Estimates, from a fitted model

For each compound: ML-estimated phonon thermal conductivity [W/(m K)]; ML-estimated average volume per atom [Å³]; ML-estimated highest optical mode frequency [cm-1]
HgCsTbTe3 | 0.52 36.7 170
MnIn6Pt | 1.11 22.4 210
Fe2Er7Te2 | 2.61 24.9 190
InMnCuS3 | 4.07 21.3 350
CuSe3 | 2.23 22.4 240
Si0.15Ge0.86Se | 1.47 24.3 390
Ru0.98Rh0.02S | 11.4 14.87 410
Ni4CuTb | 7.1 13.69 310